These calculated values have been blurred a little, so none is exact

formula; symmetry; case; theory; binding energy (positive if they attract) (between neutral defects) [eV]
α-Al2O3; R-3c; gallium-zinc pair (Ga_{Al}–Zn_{Al}); approximate DFT-HSE06; 0.1